Machine-learning estimates, not calculations

formula, symmetry, case, functional, migration barrier [eV]
diamond-cubic C, -, "vacancy-mediated beryllium diffusion on the carbon sublattice, charge state 0", ML-estimated HSE, 5.99
Ge, -, "vacancy-mediated chromium diffusion on the germanium sublattice, charge state -1", ML-predicted HSE, 1.03
tetragonal ZrO2, -, "vacancy-mediated sulfur diffusion on the oxygen sublattice, charge state +2", surrogate HSE, 2.06
polar orthorhombic HfO2, -, "diffusion of interstitial nitrogen, charge state -3", surrogate r²SCAN, 1.25
hexagonal La2O3, -, "vacancy-mediated phosphorus diffusion on the oxygen sublattice, charge state +1", ML-r²SCAN, 1.62
ordered zinc-blende In0.5Ga0.5As, -, "diffusion of interstitial cobalt, charge state +2", surrogate HSE, 0.56
orthorhombic NiSi, -, vacancy-mediated bromine diffusion on the silicon sublattice, ML-estimated r²SCAN, 1.65
SiC, P63mc, "Y migration by the vacancy mechanism, 4H, on Si's site, paired with a vacancy of Si, charge +3", estimated r²SCAN, 4.75
β-Si3N4, -, "diffusion of interstitial cadmium, charge state +2", ML-estimated r²SCAN, 0.05
Ga1 N1, -, "vacancy-mediated oxygen diffusion on the nitrogen sublattice, charge state +4", ML-estimated r²SCAN, 2.3
Al1 As1, -, "diffusion of interstitial lanthanum, charge state +3", ML-r²SCAN, 1.47
Al2O3, C2/m, "Ag migration by the interstitial mechanism, θ-phase, charge 0", estimated r²SCAN, 0.17
rhombohedral YOF, -, "diffusion of interstitial argon, charge state 0", surrogate r²SCAN, 1.39
Te1 Zn1, -, "vacancy-mediated fluorine diffusion on the tellurium sublattice, charge state +1", ML-HSE, 1.99
bixbyite Sc2O3, -, "diffusion of interstitial nitrogen, charge state -1", estimated r²SCAN, 1.51
α-quartz GeO2, -, "diffusion of interstitial cobalt, charge state +1", ML-estimated HSE, 0.31